Approximate values from a learned model for materials that may not exist (not simulated directly).

Formula & Space group & Theory & ε_1 at 633 nm \\
\hline
CaLa2Pt6 & P6/mmm & ML-r2SCAN & 9.6 \\